## CaZn3Ga [I4mm]
ML-r²SCAN results
estimated band gap: 0.00 eV

## CaZn3O4 [Amm2], at 300 K
ML-r²SCAN results
lattice contribution to thermal conductivity in the isotopically pure limit: 11.5 W/(m·K)

## CrPt2Ag [I4/mmm]
ML-r²SCAN results
estimated band gap: 0.00 eV

## CaSiP2 [C2/c]
ML-r²SCAN results
ε∞: 8.6

## amorphous Sr43Se31Ti26 oxynitride with 23% N
ML-HSE results
remark: a learned potential made the glass
estimated band gap including tail states: 3.51 eV

## (010)-oriented Li4Zn3Cu6As4S16 surface [Ima2]
ML-r²SCAN+rVV10 results
ionisation energy: 5.12 eV

## C21H25NO6 [P1]
ML-r²SCAN+rVV10 results
formation energy from the elements: -0.25 eV/atom

## Zr14.5Al12Hf8.8O64.7 glass
ML-r²SCAN with HSE06's shift results
remark: a learned potential made the glass; this method failed a lab check
estimated Tauc band gap: 5.35 eV

## film of hexagonal InGaO3 (11-20) on cubic RbBr (110), fit 2
ML-r²SCAN+rVV10 with HSE06 band edges results
VBO (InGaO3 − RbBr): -0.03 eV

## film of hexagonal Pt2Si3 (0001) on cubic Si (111), fit 2
ML-r²SCAN+rVV10 results
remark: this method failed a lab check
ideal work of separation (W_sep): 2.84 J m⁻²

## Ca4PrO(BO3)3 [Cm]
ML-r²SCAN results
rigidity modulus: 42.7 GPa

## Zr2Pd9Ge [P4/mmm], (112) surface
an ML model of the study of adsorption in HSE06+D4 (starting from r²SCAN's structures) results
ΔE_C* (HSE06+D4): 2.92 eV

## CoN [F-43m]
ML-r²SCAN results
estimated band gap: 0.00 eV

## monolayer WS2 on graphite
ML-r²SCAN+rVV10 results
work per unit area to rigidly separate the interface: 0.34 J m⁻²

## Li2O2 [R3m]
ML-PBE0 results
static dielectric constant ε0: 8.1

## VPt3/GaN (0001) Schottky junction
ML-r²SCAN with HSE06 band edges results
remark: this method failed a lab check
ΦBn: 1.22 eV